Compound & Symmetry & Case & Method & Remark & Result \\
\hline
K₂ZnSiO₄ & Pmn2₁ & at 300 kelvin & ML-r2SCAN & - & isotopically pure lattice thermal conductivity 1.84 W/(m K) \\
Sc₃Ga & P6₃/mmc & (202̄1) surface & ML-RPBE & - & adsorption energy of H by RPBE -1.06 eV \\
NiCu₃Al₄ & P4/mmm & - & ML-r2SCAN & - & estimated band gap 0.00 eV \\
In0.5625Ga0.4375As0.125P0.875/In0.125Al0.875P on GaP(001) & - & - & ML-HSE06 with spin–orbit coupling & this method failed a lab check & electron barrier from the first layer into the second -0.28 eV \\